Surrogate-model predictions for known or invented materials

single-layer MoS2 supported on VS2; ML-r²SCAN+rVV10 with HSE06 band edges (remark: this method failed a lab check); n-SBH: 1.34 eV
single-layer ZrNCl supported on Re(0001); ML-r²SCAN+rVV10 with HSE06 band edges (remark: this method failed a lab check); n-SBH: 0.08 eV
monolayer GaS on Hf(0001); ML-r²SCAN+rVV10 with HSE06 band edges (remark: this method failed a lab check); n-SBH: 1.67 eV
single-layer SnO supported on graphite; ML-r²SCAN+rVV10 with HSE06 band edges (remark: this method failed a lab check); n-SBH: 2.38 eV
single-layer HfSe2 supported on In(001); ML-r²SCAN+rVV10 with HSE06 band edges (remark: this method failed a lab check); n-SBH: 0.21 eV
monolayer MoSSe (S side down) on Ni(100); ML-r²SCAN+rVV10 with HSE06 band edges (remark: this method failed a lab check); n-SBH: 0.68 eV
monolayer MoSe2 on TaS2; ML-r²SCAN+rVV10 with HSE06 band edges (remark: this method failed a lab check); n-SBH: 1.77 eV
single-layer PtSe2 supported on HfTe2; ML-r²SCAN+rVV10 with HSE06 band edges (remark: this method failed a lab check); n-SBH: 0.80 eV
single-layer α-In2Se3 (octahedral In down) supported on IrO2(110); ML-r²SCAN+rVV10 with HSE06 band edges (remark: this method failed a lab check); n-SBH: 0.13 eV
single-layer HfSe2 supported on Sc(0001); ML-r²SCAN+rVV10 with HSE06 band edges (remark: this method failed a lab check); n-SBH: 0.16 eV
single-layer SnSe2 supported on Sn(100); ML-r²SCAN+rVV10 with HSE06 band edges (remark: this method failed a lab check); n-SBH: 0.06 eV
single-layer SnSe supported on Sn(101); ML-r²SCAN+rVV10 with HSE06 band edges (remark: this method failed a lab check); n-SBH: 0.74 eV